Calculated results with some random noise added

crystal	space group	system	method	remark	result
corundum alumina	-	Au interstitial migration, q = +1	approximate r2SCAN	-	energy barrier for three-dimensional migration 1.54 eV
monoclinic hafnium oxide	No. 14	defect pair of an interstitial Cu atom and a substitutional Lu impurity at the Hf site (Cu(i)–Lu(Hf))	approximate HSE06	-	E_bind (positive = bound) for Lu(Hf) (q = -1) + Cu(i) (q = -1) ⇌ (Lu(Hf)–Cu(i)) (q = -2) -0.18 eV
wurtzite gallium nitride	No. 186	defect pair of a N self-interstitial and a substitutional Fe impurity at the Ga site (N(i)–Fe(Ga))	approximate HSE06	-	(1+/2+) double donor level above the valence band 0.37 eV
3C-silicon carbide	-	Br interstitial migration, q = -1	approximate r2SCAN	The final single points moved r2SCAN's barrier by -0.14 eV, so it depends on the k-points, or on which electronic state a run finds	energy barrier for three-dimensional migration 1.32 eV